Estimated by a model fitted to DFT

zinc-blende GaAs in F-43m, Al on Ga's site next to a vacancy of As | surrogate DFT-HSE06 | binding energy E_b for (Al_Ga–Vac_As)′ from Al_Ga^× + Vac_As′ (positive = bound): 0.11 eV
SiC in P63mc, No. 186, vacancy-mediated vanadium diffusion on the C sublattice, 4H, charge state 0 | surrogate DFT-r2SCAN | migration barrier: 4.79 eV